Surrogate-model predictions

TbVO4(110) deposited on Cu3AsS4(110) by ML-estimated r²SCAN+rVV10 => work of separation 0.45 J/m²
Pd3S(001) deposited on HfSe2(0001) by ML-estimated r²SCAN+rVV10 (remark: this method failed a lab check: work of separation) => work of separation 1.06 J/m²
PrCd(111) deposited on ErMg(111) by ML-estimated r²SCAN+rVV10 => work of separation 2.48 J/m²
I4/mmm Mn2Au(103) on Pm-3m YZn(100) by ML-estimated r²SCAN+rVV10 => work of separation 2.61 J/m²
Au(110) deposited on AgCoO2(10-10) by ML-estimated r²SCAN+rVV10 (remark: this method failed a lab check: work of separation) => work of separation 1.29 J/m²
Fm-3m Pt(111) on P-3m1 Sm2O2S(0001) by ML-estimated r²SCAN+rVV10 (remark: this method failed a lab check: work of separation) => work of separation 1.58 J/m²
I4/mcm Ta2B(001) on I41/a BaWO4(001) by ML-estimated r²SCAN+rVV10 (remark: this method failed a lab check: work of separation) => work of separation 1.35 J/m²
SrHg(100) deposited on CrB4(101) by ML-estimated r²SCAN+rVV10 => work of separation 2.61 J/m²
RuAl(110) deposited on InNbO4(110) by ML-estimated r²SCAN+rVV10 (remark: this method failed a lab check: work of separation) => work of separation 1.9 J/m²
TaB2(10-11) deposited on HoRh(111) by ML-estimated r²SCAN+rVV10 => work of separation 3.31 J/m²
F-43m GaAs(100) on P-3m1 MgBe2N2(0001) by ML-estimated r²SCAN+rVV10 => work of separation 0.62 J/m²
monoclinic MoO2(10-1) deposited on YIr2(110) by ML-estimated r²SCAN+rVV10 => work of separation 2.59 J/m²
Li(100) deposited on Ir(110) by ML-estimated r²SCAN+rVV10 => work of separation 3.74 J/m²
interface between Be(0001) and VC(001) (rock salt structure) by ML-estimated r²SCAN+rVV10 (remark: this method has passed no lab check, and failed one on pairs that react) => work of separation 2.6 J/m²
interface between Ce(111) and WO3(001) (monoclinic tungsten trioxide structure) by ML-estimated r²SCAN+rVV10 (remark: this method failed a lab check: a work of adhesion's change between two substrates) => work of separation 3.08 J/m²
FeNi(101) deposited on TbVO4(110) by ML-estimated r²SCAN+rVV10 (remark: this method failed a lab check: work of separation) => work of separation 1.57 J/m²